Machine-learning estimates, not calculations

crystal	space group	case	functional	pair binding energy (Al_Mg(+1) + Co_i(+3) → Al_Mg–Co_i(+4)) [eV]
MgO	Fm-3m	complex of Al at a Mg site and an extra, interstitial Co atom	ML-estimated HSE06	-1.04